C14H16BrNO4 (P2_1) was studied in ML-HSE, where its predicted bandgap equals 4.44 eV.
Within ML-r2SCAN+rVV10, a trigonal SnS2(0001)/tetragonal CuAlS2(110) junction (remark: this method failed a lab check) is found to have a work of separation per unit area of 0.22 J/m^2.
La(001) deposited on HfN(110) was studied in ML-r2SCAN+rVV10 (remark: this method failed a lab check), where its interface separation energy equals 3.17 J/m^2.
Within ML-r2SCAN+rVV10, Tl(0001) deposited on Si-terminated RuSi(111) (remark: this method failed a lab check) is found to have an interface separation energy of 1.47 J/m^2.